Machine-learning estimates, not calculations

At the surrogate r²SCAN+rVV10 level, Y₂C (0001) on HoHg (100) shows a work of separation of 2.35 J/m².

According to surrogate r²SCAN+rVV10, NbAu₂ (11-20) on IrO₂ (100) has a work of separation of 3.48 J/m².

According to surrogate r²SCAN+rVV10, ZrN (100) on Na₂S (111) (remark: this method failed a lab check: work of separation) has a work of separation of 0.48 J/m².

At the surrogate r²SCAN+rVV10 level, TiC (100) on Ni₃P (100) shows a work of separation of 3.19 J/m².

According to surrogate r²SCAN+rVV10, ZrSi₂ (001) on Hf (10-11) has a work of separation of 3.99 J/m².

According to surrogate r²SCAN+rVV10, Nb₃Au (100) on CaWO₄ (001) (remark: this method failed a lab check: work of separation) has a work of separation of 1.78 J/m².

At the surrogate r²SCAN+rVV10 level, Cmcm NaAlF4(010) on Fd-3m C(100) shows a work of separation of 0.29 J/m².

According to surrogate r²SCAN+rVV10, Pnma TiSi(001) on Cmcm Fe3Al2Si4(010) has a work of separation of 2.59 J/m².

At the surrogate r²SCAN+rVV10 level, ZrPtGe (001) on V₃Sn (111) shows a work of separation of 4.19 J/m².

According to surrogate r²SCAN+rVV10, TaB₂ (10-12) on MnGa (001) has a work of separation of 4.47 J/m².

According to surrogate r²SCAN+rVV10, LuMg (100) on NbAs₂ (20-1) has a work of separation of 3.23 J/m².

According to surrogate r²SCAN+rVV10, Mo₃Te₄ (10-11) on ZrRu (110) has a work of separation of 2.18 J/m².